Estimated by a model fitted to DFT

tetragonal BaTiO$_{3}$(210) covered by hexagonal Ru(0001) was studied in ML-r2SCAN+rVV10 (remark: this method failed a lab check: work of separation), where its work of separation per unit area equals 1.6 J m⁻².
Within ML-r2SCAN+rVV10, cubic CsPbBr$_{3}$(100) covered by NaCl-type PaAs(100) (remark: this method failed a lab check: work of separation) is found to have a work of separation per unit area of 1.1 J m⁻².
tetragonal Cu$_{2}$CdSnS$_{4}$(001) covered by hexagonal WN(10$\bar{1}$0) was studied in ML-r2SCAN+rVV10 (remark: this method failed a lab check: work of separation), where its work of separation per unit area equals 0.6 J m⁻².
Within ML-r2SCAN+rVV10, cubic CsPbCl$_{3}$(110) covered by orthorhombic LaScO$_{3}$(100) is found to have a work of separation per unit area of 0.7 J m⁻².
tetragonal TaAs(103) covered by cubic Laves phase ZrW$_{2}$(110) was studied in ML-r2SCAN+rVV10, where its work of separation per unit area equals 3.6 J m⁻².
orthorhombic Ta$_{5}$B$_{6}$(010) covered by hexagonal YB$_{2}$(10$\bar{1}$1) was studied in ML-r2SCAN+rVV10, where its work of separation per unit area equals 3.8 J m⁻².
cubic SrTe(100) covered by tetragonal Ca$_{4}$As$_{2}$O(001) was studied in ML-r2SCAN+rVV10, where its work of separation per unit area equals 1.1 J m⁻².
Within ML-r2SCAN+rVV10, orthorhombic AlTaO$_{4}$(001) covered by hexagonal MgTe(10$\bar{1}$0) is found to have a work of separation per unit area of 0.6 J m⁻².
Within ML-r2SCAN+rVV10, I4/mcm Mo2B(001) on Fd-3m YPt2(100) is found to have a work of separation per unit area of 4.1 J m⁻².
the tetragonal zirconia-structured HfO$_{2}$(001)/Ir(111) interface was studied in ML-r2SCAN+rVV10 (remark: this method failed a lab check: a work of adhesion's change between two substrates), where its interface separation energy equals 1.5 J m⁻².
I23 Bi12GeO20(110) on Fm-3m CaS(100) was studied in ML-r2SCAN+rVV10, where its work of separation per unit area equals 0.5 J m⁻².
Within ML-r2SCAN+rVV10, cubic SrTl(100) covered by orthorhombic PtSi(100) is found to have a work of separation per unit area of 2.4 J m⁻².
orthorhombic K$_{2}$Se$_{3}$(110) covered by TiAl3-type NbGa$_{3}$(101) was studied in ML-r2SCAN+rVV10 (remark: this method failed a lab check: work of separation), where its work of separation per unit area equals 1.3 J m⁻².
Within ML-r2SCAN+rVV10, Th3P4-type Th$_{3}$Sb$_{4}$(110) covered by CrB-type NiB(111) (remark: this method failed a lab check: work of separation) is found to have a work of separation per unit area of 1.9 J m⁻².
tetragonal Ti$_{2}$N(111) covered by trigonal Ti$_{2}$O(01$\bar{1}$1) was studied in ML-r2SCAN+rVV10, where its work of separation per unit area equals 4.5 J m⁻².
Within ML-r2SCAN+rVV10, rhombohedral Sb$_{2}$Te$_{3}$(0001) covered by SiO$_{2}$(100) [P4$_{3}$2$_{1}$2] is found to have a work of separation per unit area of 0.7 J m⁻².